Estimates, from a fitted model

For each compound: ML-estimated band gap E_g [eV]; ML-estimated room-temperature thermal conductivity [W/(m K)]; ML-estimated formation enthalpy [eV per atom]
PbYCuS3 1.76 0.94 -1.26
Sc(RbSe)3 2.55 0.87 -1.59
Pb0.8Ag0.2Se 0.40 0.58 -0.41
MgSiAg2S4 3.27 0.52 -0.81
Ba3Ga2O5Br1.6Cl0.4 4.45 1.56 -2.70
MgGa2SiS6 3.68 1.58 -1.11
BeMoS3 1.86 9.0 -0.97
Na15.84Li0.16Ta2N8O 2.01 2.50 -0.61
CsPbBr0.51Cl2.49 2.84 0.383 -1.63
DySiSbO6 4.88 5.6 -2.85
Ni0.98Ca0.02O 3.78 21.1 -1.28
Sr3MnAl6C2O18 3.44 2.78 -2.94
InCuSe1.59S0.41 1.07 2.85 -0.53
AlAgSnTe3 0.79 0.55 -0.35
Zr1.97Hf0.03Se2S2 1.36 6.0 -1.65
TlNdTe0.2Se1.8 1.42 0.76 -1.47
K2AgP3S6 2.35 0.93 -0.62
BaCo2P0.4As1.6O8 2.95 2.54 -1.98
Ag0.61K0.39AsO2 2.99 1.19 -1.26
ScBi3SO9 3.26 1.18 -1.86
Sn0.97In0.03Se2 1.15 4.38 -0.42
ZnSn2S2F2 (space group C2/m, No. 12) 2.18 1.02 -1.36
BiSBr0.84Cl0.16 (space group Pnma, No. 62) 1.88 0.72 -0.59
Cd3Rh6S10I (space group Pnma) 1.12 2.90 -0.58
Pr3Si0.5InS1.75Se5.25 2.02 0.66 -1.69
Ba0.75Sn0.25Yb2Se4 1.47 0.79 -1.91
ZnB11.99Gd0.01H10O24 (space group P21/c) 4.68 3.21 -2.11
Eu0.8Nd3.2S3N2 1.57 2.14 -2.11
GdSb3O9 3.61 5.5 -2.08
NiS1.88O0.12 0.50 4.75 -0.45
Er4Se3S4 1.75 2.37 -2.09
Cs2NaYbBr6 3.22 0.73 -2.13